Machine-learning estimates, not calculations

formula; system; theory; binding energy (positive if they attract) (Nb_Ga(+1) + Sc_Ga(0) → Nb_Ga–Sc_Ga(+1)) [eV]
wurtzite GaN; Sc_Ga–Nb_Ga complex; ML-predicted HSE06 hybrid DFT; 0.24